| compound | symmetry | theory | ρ_0λ along the best axis [×10⁻¹⁶ Ω m²] |
|---|---|---|---|
| SrIr4Al3 | P4/mmm | ML-r2SCAN | 11.9 |